Formula, Space group, Theory, Estimated bandgap energy [eV]
SiTeS, "Pna2₁, orthorhombic", ML-HSE06, 2.62
Tl2PbTe2, P-4, ML-HSE06, 0.81
La₂Cu₂O₂SeS, "P2/m, monoclinic", ML-HSE06, 2.57
BaZr₄N₆, "Cmmm, orthorhombic", ML-HSE06, 1.45
Rb2AgTaS4, Fddd, ML-DD-r2SCANH with spin-orbit coupling, 4.45
Po₃H₂C₃N₁₂, "P-1, triclinic", ML-HSE06, 2.38
NiBr₂ (nickel(II) bromide), "P-3m1, trigonal", ML-HSE06+D3, 3.46
ordered Sc₄.₅Ga₀.₅CuN₂, "Pm, monoclinic", ML-HSE06, 0.00